Crystal  Method  Remark  W_sep [J m-2]
double-layer MgFe₂Te₄  ML-r²SCAN+rVV10  this method failed a lab check  0.311
double-layer InSBr  ML-r²SCAN+rVV10  this method failed a lab check  0.204
double-layer Bi₂S₃  ML-r²SCAN+rVV10  this method failed a lab check  0.271
double-layer CaHBr  ML-r²SCAN+rVV10  this method failed a lab check  0.278
double-layer Mg₃Ge₄O₁₀(OH)₂  ML-r²SCAN+rVV10  this method failed a lab check  0.316
double-layer CsGeTe₃  ML-r²SCAN+rVV10  this method failed a lab check  0.274
bilayer ZrGeTe3  ML-r²SCAN+rVV10  this method failed a lab check  0.307
double-layer Mn₂SiSe₄  ML-r²SCAN+rVV10  this method failed a lab check  0.311
double-layer TiS₂Cl₂  ML-r²SCAN+rVV10  this method failed a lab check  0.219
double-layer ZrCl₂  ML-r²SCAN+rVV10  this method failed a lab check  0.251
bilayer TaFeTe4  ML-r²SCAN+rVV10  this method failed a lab check  0.360
bilayer CoAl2S4  ML-r²SCAN+rVV10  this method failed a lab check  0.293
double-layer GeAl₂S₄  ML-r²SCAN+rVV10  this method failed a lab check  0.309
double-layer SbNi₂S₃  ML-r²SCAN+rVV10  this method failed a lab check  0.480
double-layer ZnI₂  ML-r²SCAN+rVV10  this method failed a lab check  0.189
double-layer Sc₃Se₄  ML-r²SCAN+rVV10  this method failed a lab check  0.313